# A fitted model's guesses for real and hypothetical materials (not first-principles results)

* Nb₅Ge₂As in I4/mcm, (110) slab: ML-r2SCAN surface energy 1.98 J/m2
* Th₃Al₄Pd₈Au₅ in R-3: ML-r2SCAN formation energy -0.79 eV/atom
* LaRu₄Hf₆ in I-42m: ML-r2SCAN plasma frequency 2.04 eV
* SrSnTeO₆ in P-31c: ML-r2SCAN estimated band gap 3.54 eV
* non-crystalline SiO₂–HfO₂ (55 mol% SiO₂, 45 mol% HfO₂): ML-r2SCAN+rVV10 (remark: a learned potential made the glass) formation energy -3.26 eV/atom
* non-crystalline Ga₁₃Sb₅Te₂₆S₅₆ (at.%): ML-r2SCAN+rVV10 (remark: a learned potential made the glass) formation energy -0.22 eV/atom
* a-Fe₇₉W₉Cu₈Zr₄ (at.%): ML-r2SCAN (remark: a learned potential made the glass) formation energy 0.21 eV/atom
* ScCoSb in F-43m, (110) slab: an ML model of the study of adsorption in HSE06 (starting from r2SCAN's structures) adsorption energy of F by HSE06 -2.16 eV
* MnPt5 in Cmmm: ML-r2SCAN estimated band gap 0.00 eV
* Be₁₅RhS₁₆ in I-42m: ML-r2SCAN formation energy -1.12 eV/atom
* BAs (111)A covered by Na (111), coincidence cell 2: ML-r2SCAN+rVV10 with HSE06 band edges (remark: this method failed a lab check) electron barrier 1.32 eV
* amorphous Ti54Sr24Si22 oxynitride with 13% N: ML-r2SCAN (remark: a learned potential made the glass) static dielectric constant 16.8
* Y₄SbAs₂Se in P2/m: ML-r2SCAN+rVV10 formation energy -1.80 eV/atom
* non-crystalline Si₀.₆₁Ti₀.₃₉O₁.₆₆N₀.₂₃: ML-r2SCAN with HSE06's shift (remark: a learned potential made the glass; this method failed a lab check) estimated Tauc gap 4.03 eV
* Sr₂Ti₃Co₂CO₁₂ in C2: ML-r2SCAN+U electron effective mass 6.4 m_e
* SbS₂ in C2/m: ML-r2SCAN+U+rVV10 bulk modulus 32.3 GPa
* Zr₄GaC₂ in Cmcm, (100) slab: ML-r2SCAN surface energy 2.24 J/m2
* Sr₇Ni₃ in P-62m: ML-r2SCAN resistivity at 300 K 63 μΩ cm
* Cs2PuTa3O12 in R-3m: ML-r2SCAN+U electron effective mass 2.51 m_e
* Bi₁₆Sn₁₅RuO₅₆ in P-1: ML-r2SCAN mean lattice thermal conductivity with one isotope of each element at 300 K by the Boltzmann equation in r2SCAN 2.45 W/(m K)
* YMgAu₄Zn₂ in R-3m: ML-r2SCAN estimated band gap 0.00 eV
* CuAg₄Ga₂ in Cmmm: ML-HSE06 estimated band gap 0.00 eV
* Ni₃Ti(PO₄)₄ in Pm: ML-r2SCAN+U formation energy -2.13 eV/atom
* Sr₄Ni₃O₁₀ in Cmce: ML-r2SCAN, averaged at 300 K, over all directions mean hole mass 7.1 mₑ